Machine-learning estimates, not calculations

Formula  Method  Remark  Work of separation W$_{sep}$ [J/m^2]
tetragonal YSi$_2$(101)/rhombohedral B$_{13}$C$_2$(01$\bar{1}$2) interface  surrogate r2SCAN+rVV10  -  3.11
TiAl(101) bonded to MgCO$_3$(10$\bar{1}$4)  surrogate r2SCAN+rVV10  this method failed a lab check: a work of adhesion's change between two substrates  0.68
Imm2 Cu2SnTe3(101) on I-42m Cu2WS4(001)  surrogate r2SCAN+rVV10  this method failed a lab check: work of separation  0.31
tetragonal ZrAl$_3$(001)/Cu3Au-type PaIr$_3$(100) interface  surrogate r2SCAN+rVV10  -  6.58
rhombohedral PdCoO$_2$(0001)/orthorhombic Pd$_3$S(111) interface  surrogate r2SCAN+rVV10  -  3.3
TiO$_2$(101) [I4$_1$/amd]/monoclinic Sc$_2$Si$_2$O$_7$(110) interface  surrogate r2SCAN+rVV10  -  1.19
orthorhombic NiGe(101)/orthorhombic Rb$_2$P$_3$(111) interface  surrogate r2SCAN+rVV10  this method failed a lab check: work of separation  1.26
Im-3m Nb(111) on Pm-3m VIr3(111)  surrogate r2SCAN+rVV10  -  4.66
orthorhombic ScGe(010)/α-Pa(110) interface  surrogate r2SCAN+rVV10  -  2.33
Fd-3m HfMo2(110) on C2/c SnNb2O6(100)  surrogate r2SCAN+rVV10  this method failed a lab check: work of separation  1.97
Pm-3m Ti3InN(100) on R32 Ni3Se2(10-11)  surrogate r2SCAN+rVV10  -  2.96
Pm-3m Pd3Sn(110) on Pm-3m KMgH3(110)  surrogate r2SCAN+rVV10  this method failed a lab check: work of separation  2.12
tetragonal Mo$_2$B(211)/cubic CsAu(110) interface  surrogate r2SCAN+rVV10  this method failed a lab check: work of separation  1.26
tetragonal InBi(001)/CsCl-type PrHg(100) interface  surrogate r2SCAN+rVV10  -  1.73
fcc Ag(110)/cubic RuSi(110) interface  surrogate r2SCAN+rVV10  this method failed a lab check: work of separation  2.21
bcc Li(110)/hexagonal Ti(10$\bar{1}$1) interface  surrogate r2SCAN+rVV10  -  1.9